Machine-learning estimates (not simulated directly)

We ran ML-r²SCAN+rVV10 on AgLa2Sb (space group P4/mmm) and found that its smallest principal Drude plasma energy ħω_p is 3.09 eV.
We ran ML-DFT-r2SCAN on W2MnFe8 (space group C2/m) and found that its smallest principal Drude plasma energy ħω_p is 3.04 eV.
When Cd2Ti4BN (space group P-3m1) is calculated with ML-DFT-r2SCAN, the smallest principal Drude plasma energy ħω_p is 1.81 eV.
We ran ML-DFT-r2SCAN on Sn4Al2Sr3 (space group C2/m) and found that its smallest principal Drude plasma energy ħω_p is 1.03 eV.
We ran ML-DFT-r2SCAN on Ru3Al3Be6La3N7 (space group P4/nmm) and found that its smallest principal Drude plasma energy ħω_p is 0.65 eV.
When ZrGaSb2 (space group P31m) is calculated with ML-DFT-r2SCAN, the smallest principal Drude plasma energy ħω_p is 2.76 eV.
We ran ML-DFT-r2SCAN on Nb4GeC2 (space group Cmcm) and found that its smallest principal Drude plasma energy ħω_p is 2.64 eV.
When La2MgB6 (space group P6/mmm) is calculated with ML-DFT-r2SCAN, the smallest principal Drude plasma energy ħω_p is 3.16 eV.
We ran ML-DFT-r2SCAN on Ag2CoGa4Ca3Ba4 (space group P21/c) and found that its smallest principal Drude plasma energy ħω_p is 1.31 eV.
When lanthanum dialuminide (space group P4/mmm) is calculated with ML-DFT-r2SCAN, the smallest principal Drude plasma energy ħω_p is 2.98 eV.
When Bi8Pd3Rh (space group P2/m) is calculated with ML-r²SCAN+rVV10, the smallest principal Drude plasma energy ħω_p is 4.14 eV.
When GaTa4SiC2 (space group P-6m2) is calculated with ML-DFT-r2SCAN, the smallest principal Drude plasma energy ħω_p is 2.73 eV.